Surrogate-model predictions

At the estimated DFT-r2SCAN level, Te migration by the interstitial mechanism in GaAs [F-43m] (zinc-blende, charge +1) shows a migration barrier of 0.96 eV.
According to ML-predicted DFT-r2SCAN, Fe migration by the vacancy mechanism in ZrO2 [P21/c] (monoclinic, on Zr's site, paired with a vacancy of Zr, charge -4) has a migration barrier of 2.34 eV.
According to ML-predicted DFT-HSE06, P migration by the interstitial mechanism in SiC [F-43m] (3C, charge 0) has a migration barrier of 1.57 eV.